Surrogate-model predictions

1. BaH2(001) [Pnma]/InSe(0001) [P-6m2] stack: ML-predicted r²SCAN+rVV10 W_sep 0.38 J/m2
2. BaMgF4(010) [Cmc2_1]/BaTiO3(11-20) [R3m] stack: ML-predicted r²SCAN+rVV10 W_sep 0.96 J/m2
3. Zr2Si(101) [I4/mcm]/K(100) [Im-3m] stack: ML-predicted r²SCAN+rVV10 W_sep 0.81 J/m2
4. NiB(010) [Cmcm]/TiAlN2(001) [P4/mmm] [rock salt (100)] stack: ML-predicted r²SCAN+rVV10 W_sep 3.58 J/m2
5. HgIn(10-14) [R-3m]/TiTc(111) [Pm-3m] stack: ML-predicted r²SCAN+rVV10 W_sep 2.72 J/m2
6. Cmcm CrB(021) on Fm-3m PrH2(110): ML-predicted r²SCAN+rVV10 W_sep 3.01 J/m2
7. Pbca HfO2(001) on P-421m AgYTe2(001): ML-predicted r²SCAN+rVV10 W_sep 0.84 J/m2
8. Na(110) [Im-3m]/Rh(100) [Fm-3m] stack: ML-predicted r²SCAN+rVV10 W_sep 1.8 J/m2
9. HfIr3(110) [Pm-3m]/Co2MnSi(110) [Fm-3m] stack: ML-predicted r²SCAN+rVV10 W_sep 5.15 J/m2
10. TiTe2(0001) [P-3m1]/Sr4As2O(101) [I4/mmm] stack: ML-predicted r²SCAN+rVV10 (remark: this method failed a lab check: work of separation) W_sep 0.63 J/m2
11. litharge-structured SnO(001)/W(110) interface: ML-predicted r²SCAN+rVV10 (remark: this method failed a lab check: a work of adhesion's change between two substrates) W_sep 1.71 J/m2
12. MoTe2(001) [P2_1/m]/Sn(101) [I4_1/amd] stack: ML-predicted r²SCAN+rVV10 W_sep 0.49 J/m2
13. Y-ended aluminium diboride-structured YB2(0001)/CoAl(110) interface: ML-predicted r²SCAN+rVV10 (remark: this method has passed no lab check, and failed one on pairs that react) W_sep 3.12 J/m2
14. C2 Ni5Ge3(100) on Pm-3m TlBr(110): ML-predicted r²SCAN+rVV10 (remark: this method failed a lab check: work of separation) W_sep 1 J/m2
15. CaSnO3(01-12) [R-3]/ZnSe(110) [F-43m] stack: ML-predicted r²SCAN+rVV10 W_sep 0.93 J/m2
16. W(111) [Im-3m]/Ni3S2(21-31) [R32] stack: ML-predicted r²SCAN+rVV10 W_sep 3.54 J/m2